Estimated by a model fitted to DFT

crystal & symmetry & system & functional & remark & result \\
\hline
polar orthorhombic HfO2 & - & nearest-neighbor pair of the oxygen vacancy and iron substituting for hafnium & ML-HSE06 & shallow levels aren't counted & -1/-2 charge-state transition energy above the VBM 4.47 eV \\
3C-SiC & - & vacancy left by a missing C atom and the Cl-on-C substitution on neighbouring sites & ML-predicted HSE06 & - & binding energy, neutral complex from neutral partners 1.94 eV \\
monoclinic ZrO2 & P21/c & Cl_O-Li_i pair & ML-estimated HSE06 & - & binding energy (positive if they attract) (Cl_O(0) + Li_i(+1) → Cl_O–Li_i(+1)) 0.18 eV \\
Hf0.5Zr0.5O2 in hafnia's polar orthorhombic form, with Hf and Zr in alternate (001) planes & - & interstitial F next to interstitial Na & ML-estimated HSE06 & shallow levels aren't counted & 0/-2 level, VBM-referenced 5.4 eV \\
α-Al2O3 & - & C_Al-Cl_i pair & surrogate HSE06 & - & binding energy with pair and constituents neutral 3.79 eV \\